Estimates for ideal, clean interfaces

- hexagonal Ti (0001)/cubic ZrMo2 (111): estimated r2SCAN+rVV10 work of separation 5.28 J/m²
- orthorhombic W2C (101)/cubic LaPd3 (111): estimated r2SCAN+rVV10 work of separation 3.07 J/m²
- Pnma CaSnO3(010) on F-43m SiGe(110): estimated r2SCAN+rVV10 work of separation 2.45 J/m²
- cubic YRh2 (110)/cubic PdSb2 (110): estimated r2SCAN+rVV10 work of separation 3.12 J/m²
- cubic Ca (100)/trigonal Mg3Sb2 (0001): estimated r2SCAN+rVV10 (remark: this method failed a lab check: work of separation) work of separation 1.45 J/m²
- orthorhombic YGe3 (010)/tetragonal Sr2TiO4 (001): estimated r2SCAN+rVV10 (remark: this method failed a lab check: work of separation) work of separation 2.21 J/m²
- tetragonal Mo5Si3 (110)/cubic HfO2 (110): estimated r2SCAN+rVV10 (remark: this method failed a lab check: work of separation) work of separation 1.84 J/m²
- F-43m InAs(110) on P-4m2 AlInAs2(001) [zincblende (100)]: estimated r2SCAN+rVV10 work of separation 0.62 J/m²
- orthorhombic VB (111)/tetragonal BaTe2 (112): estimated r2SCAN+rVV10 (remark: this method failed a lab check: work of separation) work of separation 1.51 J/m²
- P-6m2 ZrTe(10-10) on P4/nmm BiOBr(001): estimated r2SCAN+rVV10 (remark: this method failed a lab check: work of separation) work of separation 0.32 J/m²
- orthorhombic V2B3 (010)/cubic ThGe (100): estimated r2SCAN+rVV10 work of separation 4.01 J/m²
- TiSi2 (010) (Cmcm)/monoclinic ZnV2O6 (001): estimated r2SCAN+rVV10 (remark: this method failed a lab check: work of separation) work of separation 1.99 J/m²
- Cmcm Ta3N5(001) on Pcca BiGaO3(100): estimated r2SCAN+rVV10 work of separation 2.04 J/m²
- Ce (001) on a rock salt-structured KCl (001) substrate: estimated r2SCAN+rVV10 (remark: this method failed a lab check: a work of adhesion's change between two substrates) work of separation 0.38 J/m²
- cubic LaPb3 (110)/cubic ZrRh3 (110): estimated r2SCAN+rVV10 work of separation 3.11 J/m²
- Zr(0001) on Mo-ended Mo3Si(110) (A15 structure): estimated r2SCAN+rVV10 (remark: this method has passed no lab check, and failed one on pairs that react) work of separation 4.44 J/m²
- tetragonal ZrAl3 (001)/tetragonal Th2N2Te (101): estimated r2SCAN+rVV10 (remark: this method failed a lab check: work of separation) work of separation 1.1 J/m²
- Be (0001) on a Ga-ended 211 MAX-structured Ti2GaC (0001) substrate: estimated r2SCAN+rVV10 (remark: this method has passed no lab check, and failed one on pairs that react) work of separation 2.47 J/m²
- monoclinic Ni3Sn4 (100)/cubic Rh2P (100): estimated r2SCAN+rVV10 work of separation 3.81 J/m²
- Pm-3m Ba3SnO(110) on Cmcm ZrGe2(010): estimated r2SCAN+rVV10 work of separation 1.35 J/m²
- hexagonal Tm (10-10)/cubic Al (111): estimated r2SCAN+rVV10 work of separation 2.5 J/m²
- P63/mcm Hf5Si3(10-10) on Fd-3m La2Hf2O7(110): estimated r2SCAN+rVV10 (remark: this method failed a lab check: work of separation) work of separation 1.34 J/m²
- monoclinic ZrS3 (001)/rhombohedral Ga2O3 (01-12): estimated r2SCAN+rVV10 work of separation 0.38 J/m²
- tetragonal HfSiO4 (101)/cubic BeSe (110): estimated r2SCAN+rVV10 work of separation 1.06 J/m²
- cubic YRh2 (111)/rhombohedral CaSnO3 (01-12): estimated r2SCAN+rVV10 (remark: this method failed a lab check: work of separation) work of separation 2.07 J/m²
- cubic KI (100)/orthorhombic BiGaO3 (100): estimated r2SCAN+rVV10 work of separation 0.57 J/m²
- Pm-3m LuMg(111) on P63/mmc NiAs(10-10): estimated r2SCAN+rVV10 work of separation 3.54 J/m²
- hexagonal MoN (10-10)/cubic BaMoO3 (100): estimated r2SCAN+rVV10 work of separation 3.28 J/m²
- tetragonal LaCuOS (001)/cubic GaP (111)B: estimated r2SCAN+rVV10 work of separation 1.89 J/m²
- Fm-3m PbSe(100) on P63/mmc BaAgP(10-10): estimated r2SCAN+rVV10 work of separation 0.79 J/m²
- R-3m RbDyO2(0001) on Fm-3m Rb2PtCl6(111): estimated r2SCAN+rVV10 work of separation 0.47 J/m²
- orthorhombic CaTiO3 (001)/orthorhombic Ag2BaSnSe4 (001): estimated r2SCAN+rVV10 work of separation 0.41 J/m²